Properties predicted by machine learning for possibly hypothetical materials (not calculations):

Compound & Symmetry & Method & Result \\
\hline
Y2Sc2ZnGa2Ir & Fm-3m, No. 225 & ML-r²SCAN & free-carrier plasma frequency 3.44 eV \\
Y2PtSi & P-3m1, No. 164 & ML-r²SCAN & free-carrier plasma frequency 2.94 eV \\
HfY12 & I4/mmm, No. 139 & ML-r²SCAN & free-carrier plasma frequency 1.92 eV \\
Au8Zn & Pm, No. 6 & ML-r²SCAN & free-carrier plasma frequency 7.50 eV \\
Ca3ScRh4 & P4/mmm, No. 123 & ML-r²SCAN & plasma energy ħω_p (r2SCAN) 5.70 eV \\
Sr2CaGe2N2 & P21/m, No. 11 & ML-r²SCAN & free-carrier plasma frequency 2.44 eV \\
Lu4IrInTe & Cmcm & ML-r²SCAN & free-carrier plasma frequency 1.99 eV \\
Ti20Zn4Ga12Ru3Rh & F-43m & ML-r²SCAN & free-carrier plasma frequency 1.21 eV \\
Tm2ReC2 & Pnma, No. 62 & ML-r²SCAN & free-carrier plasma frequency 2.63 eV \\
SrNiRuGe2 & I-4m2, No. 119 & ML-r²SCAN & free-carrier plasma frequency 3.77 eV \\
SrPd5Ag2 & Immm, No. 71 & ML-r²SCAN & free-carrier plasma frequency 4.00 eV \\
LaSi3Sn2Pt5 & P-4, No. 81 & ML-r²SCAN & free-carrier plasma frequency 3.31 eV \\
GdCoGeH2 & P63/mmc, No. 194 & ML-r²SCAN & plasma energy ħω_p (r2SCAN) 3.44 eV \\
Np5AlS4 & I4/m, No. 87 & ML-r²SCAN, from the Fermi surface & mean plasma energy ħω_p 1.96 eV \\
NbAgZn2 & P4/mmm & ML-r²SCAN & free-carrier plasma frequency 5.52 eV \\
La4Ce7ScAg2Te7 & P2, No. 3 & ML-r²SCAN & free-carrier plasma frequency 1.84 eV \\
Fe8Co3Ni6 & C2/m, No. 12 & ML-r²SCAN & free-carrier plasma frequency 6.05 eV \\
CrV2Se6 & C2/m, No. 12 & ML-r²SCAN+rVV10 & free-carrier plasma frequency 1.85 eV \\
NbCr3C3N & Pmna, No. 53 & ML-r²SCAN & free-carrier plasma frequency 2.28 eV \\
HfNiAl2 & Cmcm, No. 63 & ML-r²SCAN & free-carrier plasma frequency 3.79 eV \\
NiSi4Cu2 & P-1, No. 2 & ML-r²SCAN & free-carrier plasma frequency 4.94 eV \\
Pd4PtIn5 & P-3, No. 147 & ML-r²SCAN & free-carrier plasma frequency 5.92 eV \\
SY2Al2 & Cmcm, No. 63 & ML-r²SCAN & free-carrier plasma frequency 3.20 eV \\
Zr5ZnIn3 & P63/mcm & ML-r²SCAN & free-carrier plasma frequency 2.62 eV \\